Estimates for ideal, clean interfaces

formula; functional; remark; result
TiGe2(111) on TaN(11-20) (P-6m2); ML-predicted r2SCAN+rVV10; -; work of separation per unit area 2.73 J/m²
Co(0001) on a Ga2O3(010) (β-gallia structure) substrate; ML-predicted r2SCAN+rVV10; this method failed a lab check: a work of adhesion's change between two substrates; interface separation energy 2.11 J/m²
Pm-3m YZn(110) on Fm-3m KI(100); ML-predicted r2SCAN+rVV10; this method failed a lab check: work of separation; work of separation per unit area 0.38 J/m²
CdSiAs2(110) on tetragonal BaTiO3(110); ML-predicted r2SCAN+rVV10; -; work of separation per unit area 1.28 J/m²
TiTe2(0001) on HfH2(112); ML-predicted r2SCAN+rVV10; -; work of separation per unit area 1.4 J/m²
CrO2(100) on Ni3Si(110); ML-predicted r2SCAN+rVV10; -; work of separation per unit area 2.51 J/m²
P-31m InSiTe3(0001) on Fm-3m Tl2PtCl6(111); ML-predicted r2SCAN+rVV10; -; work of separation per unit area 0.32 J/m²
Hf2Te(100) on AgGaSe2(101); ML-predicted r2SCAN+rVV10; this method failed a lab check: work of separation; work of separation per unit area 1.26 J/m²
Im-3m Mo(110) on C2/c Ta2O5(110); ML-predicted r2SCAN+rVV10; this method failed a lab check: work of separation; work of separation per unit area 1.65 J/m²
In(001) on Cu2ZnGeTe4(001); ML-predicted r2SCAN+rVV10; this method failed a lab check: work of separation; work of separation per unit area 0.92 J/m²
FeNi3(110) on ZrSi2(021); ML-predicted r2SCAN+rVV10; -; work of separation per unit area 4.14 J/m²
GaP(110) on BaMoO4(001); ML-predicted r2SCAN+rVV10; -; work of separation per unit area 0.47 J/m²